Estimates from a network trained on simulations.

| formula | functional | remark | dielectric constant κ (static) |
|---|---|---|---|
| glassy Ag40As12Se48 | ML-r2SCAN | a learned potential made the glass | 19.8 |
| amorphous Hf65W23P12 oxide | ML-r2SCAN | a learned potential made the glass | 13.2 |